Surrogate-model predictions for real and hypothetical materials (not simulated directly).

In2Ir5Ca [Immm] by ML-r²SCAN -> formation energy -0.2 eV/atom
Fm-3m PbF2 (110)/R-3m NaInS2 (10-14) by ML-r2SCAN+rVV10 (remark: this method failed a lab check) -> work of separation 0.6 J/m²
amorphous HfSiO4 with a Sr3V metal gate by ML-r²SCAN (remark: a learned potential made the glass; this method failed a lab check) -> effective work function 3.6 eV
P4/mmm MnGa(001) on Fd-3m ZnAl2S4(100) by ML-r2SCAN+rVV10 with HSE06 band edges (remark: this method failed a lab check) -> electron barrier 1.1 eV